compound; space group; case; method; remark; result
SrHg₂At₂; I4₁/amd; -; ML-HSE06 hybrid DFT; -; static permittivity 11
Ta₃Cr₂Au; P4/mmm; -; ML-r2SCAN meta-GGA; -; estimated band gap 0.0 eV
SrS₂(100) covered by trigonal Pr₂O₃(0001); -; -; ML-r²SCAN+rVV10 with HSE06 band edges; 4f levels left out; valence offset (film less substrate) -2.3 eV
ZnGa₂SiN₄; I4̄2m; Ni-for-Zn substitution (NiZn); ML-r²SCAN with HSE06 band edges; further charges may be stable; transition level above valence band (0/-1) 3.3 eV
CuHfO₃; P1̄; -; ML-r²SCAN, quasi-harmonic to first order; -; mean linear thermal expansion at 300 K by r2SCAN 6 10⁻⁶/K
K₇SrY₂B₁₅O₃₀; R32; -; ML-r2SCAN meta-GGA; -; mean lattice thermal conductivity with one isotope of each element at 300 K by the Boltzmann equation in r2SCAN 0.9 W/(m K)
Pr₂AlGe₄ (001) surface; Pnma; -; ML-r2SCAN meta-GGA; -; work function 3.9 eV
two-layer As₂S₂Se; -; -; ML-r²SCAN+rVV10; this method failed a lab check; work of separation 0.30 J/m²
ZnPtS₂; R3̄; Nd-for-Pt substitution (NdPt); ML-HSE06 hybrid DFT; "further charges may be stable; 4f levels left out"; transition level above valence band (0/-1) 1.5 eV
Ca₃Re on top of a-SiO₂; -; -; ML-r2SCAN meta-GGA; "a learned potential made the glass; this method failed a lab check"; effective work function 3.0 eV
junction between InₓGa₁₋ₓAs (x = 0.875) and InₓAl₁₋ₓAs (x = 0.1875), (001) orientation, at the in-plane lattice constant of In₀.₆₂₅Al₀.₃₇₅As; -; -; ML-HSE06 with spin–orbit coupling; this method failed a lab check; hole barrier from the first layer into the second 0.4 eV
Ta₂AsO₇; P1; -; ML-r²SCAN+U+rVV10; -; estimated band gap 3.0 eV
Mg₂SiO₄ (110) surface; Pnma; -; ML-DFT (PBEsol); -; surface energy 1.5 J/m²
junction between KNbO₃ and BaₓSr₁₋ₓTiO₃ (x = 0.5), (001) orientation, at the in-plane lattice constant of La₀.₅Bi₀.₅InO₃; -; -; an ML model of a dielectric-dependent hybrid with spin–orbit coupling; this method failed a lab check; electron barrier from the first layer into the second 0.4 eV
Fr₂KInBr₆; Fm3̄m; at 300 K; ML-r²SCAN+rVV10; -; isotopically pure lattice thermal conductivity 0.4 W/(m K)
BaPtF₆; R3̄m; -; ML-r2SCAN meta-GGA; -; shear modulus 24 GPa